Approximate values from a learned model for materials that may not exist

ML-DFT-HSE06 predicts that a CdSbO2F(100) slab (No. 14) (from the bulk band edges) has an ionization potential (IP) of 6.9 eV.
ML-r2SCAN+rVV10 predicts that a Ba2Mg2P3(10-1) slab (No. 12) (from the bulk band edges) has an ionization potential (IP) of 3.0 eV.
ML-DFT-HSE06 gives a Rb2NbO4(001) slab (No. 62) (from the bulk band edges) an ionization potential (IP) of 6.1 eV.
ML-DFT-HSE06 gives a ZnInGaO4(010) slab (No. 63) (from the bulk band edges) an ionization potential (IP) of 8.7 eV.
ML-r2SCAN+U gives an ordered Sn0.5Si0.5O2(010) slab (No. 9) (from the bulk band edges) an ionization potential (IP) of 9.0 eV.
ML-r2SCAN+rVV10 gives a Ba8Sc3TlIn3GaS20(011) slab (No. 62) (from the bulk band edges) an ionization potential (IP) of 5.2 eV.
ML-DFT-HSE06 predicts that a SrBiS2F(111) slab (No. 129) (from the bulk band edges) has an ionization potential (IP) of 5.1 eV.
ML-DFT-HSE06 predicts that the (0001) surface of Mn2ZrS6 (P-3m1) (from the bulk band edges) has an ionization potential (IP) of 6.3 eV.
ML-DFT-HSE06 gives an ordered Mg0.5Zn0.5O(001) slab (No. 59) (from the bulk band edges) an ionization potential (IP) of 6.2 eV.
ML-DFT-HSE06 gives a Tl3BiF6(110) slab (No. 14) (from the bulk band edges) an ionization potential (IP) of 6.3 eV.
ML-DFT-r2SCAN gives an AgSbS2(101) slab (No. 15) (from the bulk band edges) an ionization potential (IP) of 5.2 eV.
ML-DFT-r2SCAN predicts that a SrRh2Ge4Te6(001) slab (No. 61) (from the bulk band edges) has an ionization potential (IP) of 4.4 eV.
ML-DFT-r2SCAN gives a BeTlInC3F16(112) slab (No. 115) (from the bulk band edges) an ionization potential (IP) of 9.2 eV.
ML-DFT-HSE06 gives a ZnN2O2F4(101) slab (No. 14) (from the bulk band edges) an ionization potential (IP) of 8.4 eV.
ML-DFT-r2SCAN predicts that the (10-12) surface of LuAgO2 (P63/mmc) (from the bulk band edges) has an ionization potential (IP) of 4.8 eV.
ML-DFT-HSE06 predicts that a KGdS2(01-12) slab (No. 166) (from the bulk band edges) has an ionization potential (IP) of 5.5 eV.
ML-DFT-HSE06 gives a Hf2H16Cl4O18P2U2(01-1) slab (No. 2) (from the bulk band edges) an ionization potential (IP) of 7.4 eV.
ML-DFT-HSE06 predicts that a CuMoO4(121) slab (No. 13) (from the bulk band edges) has an ionization potential (IP) of 8.5 eV.
ML-DFT-HSE06 predicts that an OsSiTe(11-3) slab (No. 14) (from the bulk band edges) has an ionization potential (IP) of 5.2 eV.
ML-DFT-r2SCAN predicts that the (101) surface of Y2MoN4 (Pnma) (from the bulk band edges) has an ionization potential (IP) of 4.3 eV.
ML-DFT-r2SCAN gives the (001) surface of YScO2(O2) (P2/m) (from the bulk band edges) an ionization potential (IP) of 6.2 eV.
ML-DFT-r2SCAN predicts that a CoBiO3(111) slab (No. 14) (from the bulk band edges) has an ionization potential (IP) of 5.7 eV.
ML-r2SCAN+U predicts that a NbInO4(114) slab (No. 109) (from the bulk band edges) has an ionization potential (IP) of 7.6 eV.
ML-r2SCAN+U predicts that the (110) surface of Sr2CoTiO6 (Fm-3m) (from the bulk band edges) has an ionization potential (IP) of 6.6 eV.